Values estimated by a neural network for real and hypothetical materials

[ML-DFT-r2SCAN] HfBe4GaN5 (P21): bulk modulus = 197 GPa
[ML-r²SCAN+rVV10] SnInSiS4 (I-4): bulk modulus = 25 GPa